Estimates, from a fitted model

What's the ML-estimated elastic constant c33 of Ti0.8932Si0.1218S2? It's 42.3 GPa.